Estimated by a model fitted to DFT

ML-predicted DFT-HSE06 predicts that the Cr<sub>i</sub>-Ba<sub>La</sub> complex in A-lanthanum oxide has a binding energy (positive if bound) for E<sub>F</sub> at the CBM of -0.04 eV.

estimated DFT-HSE06 gives the V<sub>Zn</sub>-Be<sub>Zn</sub> complex in IGZO (P2/m) (an ordered alloy) a binding energy (positive if bound) for Be<sub>Zn</sub><sup>0</sup> + V<sub>Zn</sub><sup>+1</sup> ⇌ (Be<sub>Zn</sub>-V<sub>Zn</sub>)<sup>+1</sup> of 0.35 eV.

ML-predicted DFT-HSE06 predicts that the F<sub>i</sub>-N<sub>O</sub> complex in α-alumina (R-3c) has a binding energy (positive if bound) for N<sub>O</sub><sup>+2</sup> + F<sub>i</sub><sup>0</sup> ⇌ (N<sub>O</sub>-F<sub>i</sub>)<sup>+2</sup> of 2.74 eV.

ML-DFT-HSE06 gives the S<sub>O</sub>-Al<sub>Y</sub> complex in bixbyite yttrium oxide a binding energy (positive if bound) for Al<sub>Y</sub><sup>0</sup> + S<sub>O</sub><sup>+4</sup> ⇌ (Al<sub>Y</sub>-S<sub>O</sub>)<sup>+4</sup> of 2.34 eV.

ML-DFT-HSE06 gives Al on B's site next to Sn on B's site in h-BN (P63/mmc) a binding energy (positive if bound) for Al<sub>B</sub><sup>-1</sup> + Sn<sub>B</sub><sup>-1</sup> ⇌ (Al<sub>B</sub>-Sn<sub>B</sub>)<sup>-2</sup> of 0.32 eV.

surrogate DFT-HSE06 gives the Be<sub>Zr</sub>-Ag<sub>Zr</sub> complex in monoclinic zirconia a binding energy (positive if bound) for Fermi level at the host's own trapped hole's level of 0.76 eV.

ML-DFT-HSE06 predicts that the F<sub>i</sub>-Cr<sub>i</sub> complex in 4H-silicon carbide (P6<sub>3</sub>mc) has a binding energy (positive if bound) for Cr<sub>i</sub><sup>+2</sup> + F<sub>i</sub><sup>+1</sup> ⇌ (Cr<sub>i</sub>-F<sub>i</sub>)<sup>+3</sup> of 0.07 eV.

estimated DFT-HSE06 gives the S<sub>F</sub>-C<sub>F</sub> complex in calcium fluoride (Fm-3m) a binding energy (positive if bound) for C<sub>F</sub><sup>-1</sup> + S<sub>F</sub><sup>-1</sup> ⇌ (C<sub>F</sub>-S<sub>F</sub>)<sup>-2</sup> of 0.79 eV.

surrogate DFT-HSE06 predicts that the Ni<sub>Si</sub>-Al<sub>Hf</sub> complex in hafnium silicate (I4<sub>1</sub>/amd) has a binding energy (positive if bound) for Al<sub>Hf</sub><sup>-1</sup> + Ni<sub>Si</sub><sup>-2</sup> ⇌ (Al<sub>Hf</sub>-Ni<sub>Si</sub>)<sup>-3</sup> of -0.27 eV.

estimated DFT-HSE06 predicts that the S<sub>P</sub>-Ga<sub>P</sub> complex in indium phosphide has a binding energy (positive if bound) for E<sub>F</sub> at midgap of 0.26 eV.

surrogate DFT-HSE06 gives the La<sub>Hf</sub>-Be<sub>Hf</sub> complex in baddeleyite-type hafnium oxide a binding energy (positive if bound) for E<sub>F</sub> at the CBM of 0.28 eV.

ML-estimated DFT-HSE06 gives the Zn<sub>Ge</sub>-Al<sub>Ge</sub> complex in germanium a binding energy (positive if bound) for Al<sub>Ge</sub><sup>-1</sup> + Zn<sub>Ge</sub><sup>-2</sup> ⇌ (Al<sub>Ge</sub>-Zn<sub>Ge</sub>)<sup>-3</sup> of -0.93 eV.

surrogate DFT-HSE06 predicts that the N<sub>i</sub>-C<sub>N</sub> complex in aluminum nitride has a binding energy (positive if bound) for C<sub>N</sub><sup>+1</sup> + N<sub>i</sub><sup>+1</sup> ⇌ (C<sub>N</sub>-N<sub>i</sub>)<sup>+2</sup> of 3.13 eV.

ML-estimated DFT-HSE06 predicts that C on O's site next to Zr on La's site in rhombohedral LaAlO3 (R-3c) has a binding energy (positive if bound) for E<sub>F</sub> at the VBM of -0.01 eV.

ML-predicted DFT-HSE06 gives the Nb<sub>Si</sub>-C<sub>Zr</sub> complex in zirconium silicate (I4<sub>1</sub>/amd) a binding energy (positive if bound) for C<sub>Zr</sub><sup>-4</sup> + Nb<sub>Si</sub><sup>-1</sup> ⇌ (C<sub>Zr</sub>-Nb<sub>Si</sub>)<sup>-5</sup> of 1.79 eV.

ML-estimated DFT-HSE06 predicts that Al on Cd's site next to Cl on Te's site in zinc-blende CdTe (F-43m) has a binding energy (positive if bound) for neutral pair from neutral constituents of 0 eV.

ML-estimated DFT-HSE06 gives the H<sub>i</sub>-Sn<sub>Zn</sub> complex in zincblende zinc sulfide a binding energy (positive if bound) for Sn<sub>Zn</sub><sup>+2</sup> + H<sub>i</sub><sup>+1</sup> ⇌ (Sn<sub>Zn</sub>-H<sub>i</sub>)<sup>+3</sup> of -0.89 eV.

ML-estimated DFT-HSE06 predicts that the Sr<sub>Ga</sub>-Sc<sub>Ga</sub> complex in gallium nitride has a binding energy (positive if bound) for Sc<sub>Ga</sub><sup>0</sup> + Sr<sub>Ga</sub><sup>+1</sup> ⇌ (Sc<sub>Ga</sub>-Sr<sub>Ga</sub>)<sup>+1</sup> of 0.1 eV.

surrogate DFT-HSE06 gives the Fe<sub>i</sub>-Sn<sub>Ga</sub> complex in gallium arsenide a binding energy (positive if bound) for neutral pair from neutral constituents of 0.01 eV.

ML-DFT-HSE06 gives the Be<sub>Hf</sub>-B<sub>Hf</sub> complex in HZO (Pc) (an ordered alloy) a binding energy (positive if bound) for B<sub>Hf</sub><sup>0</sup> + Be<sub>Hf</sub><sup>0</sup> ⇌ (B<sub>Hf</sub>-Be<sub>Hf</sub>)<sup>0</sup> of 1.47 eV.

ML-DFT-HSE06 predicts that the H<sub>i</sub>-S<sub>O</sub> complex in magnesium oxide has a binding energy (positive if bound) for neutral pair from neutral constituents of 0.17 eV.

estimated DFT-HSE06 gives the Ti<sub>Ga</sub>-P<sub>O</sub> complex in β-gallium oxide (C2/m) a binding energy (positive if bound) for neutral pair from neutral constituents of 1.38 eV.

ML-estimated DFT-HSE06 predicts that the P<sub>O</sub>-F<sub>O</sub> complex in zinc oxide has a binding energy (positive if bound) for F<sub>O</sub><sup>+1</sup> + P<sub>O</sub><sup>0</sup> ⇌ (F<sub>O</sub>-P<sub>O</sub>)<sup>+1</sup> of 0.17 eV.

ML-predicted DFT-HSE06 predicts that Be on Sc's site next to Re on Sc's site in cubic Sc2O3 (Ia-3) has a binding energy (positive if bound) for neutral pair from neutral constituents of 3.72 eV.

ML-DFT-HSE06 predicts that the Zr<sub>Si</sub>-C<sub>Si</sub> complex in beta-silicon nitride has a binding energy (positive if bound) for neutral pair from neutral constituents of 0.73 eV.

ML-predicted DFT-HSE06 gives the K<sub>Ga</sub>-Al<sub>Ga</sub> complex in CuAu-I ordered InGaAs<sub>2</sub> (P-4m2) (an ordered alloy) a binding energy (positive if bound) for Al<sub>Ga</sub><sup>0</sup> + K<sub>Ga</sub><sup>-2</sup> ⇌ (Al<sub>Ga</sub>-K<sub>Ga</sub>)<sup>-2</sup> of 0.03 eV.

estimated DFT-HSE06 gives the K<sub>i</sub>-P<sub>Be</sub> complex in wurtzite beryllium oxide (P6<sub>3</sub>mc) a binding energy (positive if bound) for P<sub>Be</sub><sup>+1</sup> + K<sub>i</sub><sup>+1</sup> ⇌ (P<sub>Be</sub>-K<sub>i</sub>)<sup>+2</sup> of -0.58 eV.

estimated DFT-HSE06 gives the Cr<sub>i</sub>-Pd<sub>Si</sub> complex in silicon a binding energy (positive if bound) for Pd<sub>Si</sub><sup>0</sup> + Cr<sub>i</sub><sup>+1</sup> ⇌ (Pd<sub>Si</sub>-Cr<sub>i</sub>)<sup>+1</sup> of 0.86 eV.

ML-DFT-HSE06 predicts that C on Ge's site next to S on Ge's site in zinc-blende SiGe (F-43m) (an ordered alloy) has a binding energy (positive if bound) for E<sub>F</sub> at the VBM of -0.02 eV.

ML-predicted DFT-HSE06 predicts that the Mn<sub>i</sub>-B<sub>C</sub> complex in cubic diamond (carbon) has a binding energy (positive if bound) for E<sub>F</sub> at midgap of 2.08 eV.

ML-DFT-HSE06 gives the Cu<sub>i</sub>-Nb<sub>Mo</sub> complex in 2H-molybdenum disulfide a binding energy (positive if bound) for E<sub>F</sub> at the VBM of 0.51 eV.

surrogate DFT-HSE06 predicts that the Sn<sub>Si</sub>-Be<sub>Si</sub> complex in alpha-quartz silica has a binding energy (positive if bound) for Be<sub>Si</sub><sup>+1</sup> + Sn<sub>Si</sub><sup>0</sup> ⇌ (Be<sub>Si</sub>-Sn<sub>Si</sub>)<sup>+1</sup> of 0.65 eV.